KCsP2Se6 (#2) / ML-r2SCAN+rVV10 / negative ratio of transverse to axial strain: 0.31
Dy2Ge10C5F6 (Immm) / ML-r2SCAN+rVV10 / negative ratio of transverse to axial strain: 0.25
Rb8Ca3CePu3US16 (#166) / ML-r2SCAN+rVV10 / negative ratio of transverse to axial strain: 0.25
Ca2Pt3ZnGe4 (#115) / ML-DFT (r2SCAN) / negative ratio of transverse to axial strain: 0.38
Rb6PtTe2 (#71) / ML-r2SCAN+rVV10 / negative ratio of transverse to axial strain: 0.30
PtZnAl4 (I41/amd) / ML-DFT (r2SCAN) / negative ratio of transverse to axial strain: 0.29
MgSb2O6 (magnesium antimonate) (#162) / ML-r2SCAN+U / negative ratio of transverse to axial strain: 0.27
LaBi2SnO6 (P1) / ML-r2SCAN+U / negative ratio of transverse to axial strain: 0.32